According to ML-r2SCAN+D3, glassy S-Te-Ge-N-Ga (33 at.% Te, 20 at.% Ge, 8 at.% N and 5 at.% Ga, balance S) (remark: a learned potential made the glass) has a ΔEf of -0.21 eV/atom. According to ML-r2SCAN+D3, glassy S-Se-Sb-Ge (14 at.% Se, 13 at.% Sb and 6 at.% Ge, balance S) (remark: a learned potential made the glass) has a ΔEf of -0.06 eV/atom. At the ML-DFT-r2SCAN level, amorphous Si93Y7 oxide (remark: a learned potential made the glass) shows a ΔEf of -2.97 eV/atom. At the ML-DFT-r2SCAN level, amorphous Al63Y20Si17 oxide (remark: a learned potential made the glass) shows a ΔEf of -3.24 eV/atom. At the ML-DFT-r2SCAN level, glassy aluminum silicon yttrium oxide (Si/(Al+Si+Y) = 0.26, Y/(Al+Si+Y) = 0.03) (remark: a learned potential made the glass) shows a ΔEf of -3.09 eV/atom. At the ML-r2SCAN+D3 level, glassy SiSbSe₃ (remark: a learned potential made the glass) shows a ΔEf of -0.32 eV/atom. According to ML-DFT-r2SCAN, amorphous Y47Sb31Ta22 oxynitride with 40% N (remark: a learned potential made the glass) has a ΔEf of -2.15 eV/atom. At the ML-DFT-r2SCAN level, glassy SiAlScON (23 at.% Si, 12.9 at.% Al, 3.1 at.% Sc, 42.7 at.% O and 18.3 at.% N) (remark: a learned potential made the glass) shows a ΔEf of -2.41 eV/atom. According to ML-DFT-r2SCAN, glassy AlSiON (20.9 at.% Al, 17.1 at.% Si, 54.5 at.% O and 7.4 at.% N) (remark: a learned potential made the glass) has a ΔEf of -2.76 eV/atom. According to ML-r2SCAN+D3, amorphous As19Ge7Te74 (remark: a learned potential made the glass) has a ΔEf of 0.11 eV/atom. According to ML-DFT-r2SCAN, glassy aluminum titanium silicon oxide (Ti/(Al+Ti+Si) = 0.25, Si/(Al+Ti+Si) = 0.16) (remark: a learned potential made the glass) has a ΔEf of -3.07 eV/atom. According to ML-DFT-r2SCAN, glassy silicon magnesium oxide (Si₀.₉₃Mg₀.₀₇O₁.₉₃) (remark: a learned potential made the glass) has a ΔEf of -2.91 eV/atom. At the ML-r2SCAN+D3 level, glassy S-As-Sb-Se (30 at.% As, 25 at.% Sb and 14 at.% Se, balance S) (remark: a learned potential made the glass) shows a ΔEf of -0.07 eV/atom. At the ML-r2SCAN+D3 level, glassy Se-Ge-As (31 at.% Ge and 11 at.% As, balance Se) (remark: a learned potential made the glass) shows a ΔEf of -0.13 eV/atom. At the ML-r2SCAN+D3 level, glassy Se-Te-Sb-As (21 at.% Te, 19 at.% Sb and 11 at.% As, balance Se) (remark: a learned potential made the glass) shows a ΔEf of -0.04 eV/atom. At the ML-DFT-r2SCAN level, glassy SiYON (24.4 at.% Si, 13.1 at.% Y, 50.6 at.% O and 11.9 at.% N) (remark: a learned potential made the glass) shows a ΔEf of -2.84 eV/atom. At the ML-r2SCAN+D3 level, glassy Se-Ge-S-Si (19 at.% Ge, 14 at.% S and 8 at.% Si, balance Se) (remark: a learned potential made the glass) shows a ΔEf of -0.22 eV/atom. At the ML-DFT-r2SCAN level, amorphous Ca38Si35Al16La11 oxynitride with 31% N (remark: a learned potential made the glass) shows a ΔEf of -2.61 eV/atom. According to ML-r2SCAN+D3, non-crystalline Ga-Ge-As (25 at.% Ge and 7 at.% As, balance Ga) (remark: a learned potential made the glass) has a ΔEf of -0.38 eV/atom. At the ML-r2SCAN+D3 level, glassy Se-Si-As (13 at.% Si and 10 at.% As, balance Se) (remark: a learned potential made the glass) shows a ΔEf of -0.13 eV/atom. According to ML-r2SCAN+D3, glassy Ga-Se-S-Si (30 at.% Se, 16 at.% S and 14 at.% Si, balance Ga) (remark: a learned potential made the glass) has a ΔEf of -0.46 eV/atom. At the ML-DFT-r2SCAN level, amorphous Mg55Sc29Si16 oxide (remark: a learned potential made the glass) shows a ΔEf of -3.12 eV/atom. At the ML-DFT-r2SCAN level, glassy TaSiAlYON (15.2 at.% Ta, 14.5 at.% Si, 2.8 at.% Al, 2.8 at.% Y, 42.6 at.% O and 22 at.% N) (remark: a learned potential made the glass) shows a ΔEf of -2.28 eV/atom. According to ML-DFT-r2SCAN, glassy germanium aluminum oxide (Al/(Ge+Al) = 0.33) (remark: a learned potential made the glass) has a ΔEf of -2.41 eV/atom.